Properties predicted by machine learning for real and hypothetical materials (not simulated directly)

[ML-r2SCAN+rVV10] Cccm SrGa2Te4(010) on Pnma SrHfO3(101), fit 2 (remark: this method failed a lab check): work of separation W_sep = 0.88 J/m2
[an ML model of an optimally tuned hybrid with spin-orbit coupling] LiI (Pm-3m): predicted bandgap energy = 5.64 eV